A fitted model's guesses (not calculations):

tetragonal Sn2La3 (P4/mbm) by ML-r2SCAN => ρ 6.4 g/cm3
orthorhombic GaHf2P (Cmcm) by ML-r2SCAN => ρ 10 g/cm3
orthorhombic GaZn3Hf2 (Pmm2) by ML-r2SCAN => ρ 10 g/cm3
tetragonal Mg7Sb4Se13 (P4/nmm) by ML-r2SCAN => ρ 4.8 g/cm3
monoclinic ZrFeLaBaO6 (C2/m) by ML-LDA => ρ 6.6 g/cm3
rhombohedral Ir2Ni2Ba5K2 (R3m) by ML-r2SCAN+rVV10 => ρ 4.7 g/cm3
monoclinic SrRb2B3CN2 (C2) by ML-PBEsol => ρ 2.7 g/cm3
Ba3Co2O6 (Cmce) by ML-r2SCAN+U => ρ 6.0 g/cm3